Approximate values from a learned model for known or invented materials.

According to an ML model of a dielectric-dependent hybrid with spin–orbit coupling, the KTaO3/La0.5Bi0.5GaO3 heterojunction (substrate: LaGaO3(001)) (remark: this method failed a lab check) has a CBM of La0.5Bi0.5GaO3 relative to KTaO3 of 1.1 eV.